Surrogate-model predictions for materials that may not exist (not first-principles results).

We ran ML-DFT-r2SCAN on tetragonal Ag-Au compound Ag₂Au₃ [I4/mmm] and found that its modulus of elasticity in shear is 25.4 GPa. When orthorhombic Zr₃GeTi₅ [F222] is calculated with ML-DFT-r2SCAN, the modulus of elasticity in shear is 53 GPa. We ran ML-DFT-r2SCAN on monoclinic Fe₁₀TaNb₉O₄₀ (iron tantalum niobium oxide) [C2] and found that its modulus of elasticity in shear is 66 GPa. When orthorhombic Au₄Fe₃Si (gold iron silicide) [Pmm2] is calculated with ML-DFT-r2SCAN, the modulus of elasticity in shear is 29.0 GPa.